ML-r²SCAN predicts that the W(Zn) alloy at 700 K has a ΔG$_{seg}$ (bulk → GB) of -0.9 eV. ML-HSE06 predicts that zinc fluoborate [C2/c] has a predicted bandgap energy of 9.3 eV. ML-HSE06 + spin-orbit coupling gives the InAlP (18.75% In)/SiGe (6.25% Ge) interface, strained to GaAs (110) (remark: this method failed a lab check) an E$_c$(Si$_{0.9375}$Ge$_{0.0625}$) - E$_c$(In$_{0.1875}$Al$_{0.8125}$P) of -0.3 eV. ML-r²SCAN predicts that the point defect V$_{\mathrm{Fe}}^{0}$ in HfFeSi$_2$ [Pbam] (at the Fe-rich extreme) has a defect formation energy of 1.6 eV. ML-r²SCAN gives the (10$\bar{1}$1) surface of Cu$_5$GeMoS$_7$ [R3m] a WF of 5.2 eV. ML-r2SCAN+rVV10 gives amorphous Cu73Ta12Sc9Zr6 oxide (remark: a learned potential made the glass) a density ρ of 6.1 g cm⁻³. ML-r2SCAN+rVV10 predicts that amorphous Sb35Ge23Ni32Te10 (remark: a learned potential made the glass) has a density ρ of 6.6 g cm⁻³. ML-r²SCAN gives TlSiSe2 [Pnma] a shear modulus μ of 9 GPa. ML-r²SCAN predicts that the (211) surface of Ti$_3$Si$_3$B$_4$Sb$_4$O$_{24}$ [I$\bar{4}$3d] has a VBM depth below vacuum of 6.8 eV. ML-r2SCAN+rVV10 gives single-layer ZrS$_2$ supported on Ir (100) an unrelaxed work of separation W$_{sep}$ of 2.3 J/m^2. ML-r2SCAN+U predicts that V2O5 [Pnma] (remark: without LO-TO splitting) has an ω$_{max}$(Γ) of 1077 1/cm. ML-r2SCAN+rVV10 predicts that the (102) surface of Al7As5Se3 [Pmc21] has a surface energy per unit area of 0.8 J/m^2. ML-HSE06 gives CuGaMoO$_5$ [Imm2] an optical dielectric constant of 5.1. ML-r2SCAN+rVV10 gives Cs4Ca2Th2TiO10 [P-1] a ΔE$_f$ of -3.0 eV per atom. an ML model of a dielectric-dependent hybrid + spin-orbit coupling gives the PbSnO$_3$/Sr$_{0.5}$Pb$_{0.5}$TiO$_3$ interface, strained to BaSnO$_3$ (001) (remark: this method failed a lab check) an E$_v$(PbSnO$_3$) - E$_v$(Sr$_{0.5}$Pb$_{0.5}$TiO$_3$) of -0.3 eV. ML-r2SCAN+rVV10 predicts that Bi$_3$AcSe$_6$ [P2$_1$/m] has an average lattice thermal conductivity κ$_L$ at 300 K without isotope scattering (Boltzmann transport equation, r2SCAN) of 0.9 W/(m K). ML-r²SCAN predicts that the Hf$_5$Ga$_3$/AlGaN$_2$ (10$\bar{1}$0) interface has an interfacial energy of 0.1 J/m^2. ML-r²SCAN gives NbSnBi$_2$P$_3$O$_{15}$ [P2$_1$] a ΔE$_f$ of -2.2 eV per atom. ML-HSE06 on a learned potential's paths gives cadmium vacancy diffusion in CdTi$_4$O$_9$ [P$\bar{6}$c2] (ion charge: 2, path: the easiest) an E$_m$ of 1.0 eV. ML-PBEsol predicts that the (221) surface of Li$_2$Pd$_2$H [Cmce] has a surface energy per unit area of 1.1 J/m^2. ML-r²SCAN predicts that Re$_3$W on Al$_2$O$_3$ (remark: a learned potential made the glass; this method failed a lab check) has an effective workfunction Φ$_{eff}$ of 4.2 eV. ML-DD-RSH-CAM predicts that the point defect S$_{\mathrm{i}}$ in Ga$_2$V$_4$S$_7$ [C2/m] (remark: further charges may be stable) has an ε(0/1+) − E$_v$ of 0.5 eV. ML-r²SCAN gives Al$_3$Ru on HfO$_2$ (remark: a learned potential made the glass) an unrelaxed work of separation of 2.1 J/m^2. ML-r2SCAN+rVV10 with HSE06 band edges gives MgCO$_3$ (10$\bar{1}$4) on CuBS$_2$ (110) an E$_v$(MgCO$_3$) - E$_v$(CuBS$_2$) of -3.3 eV.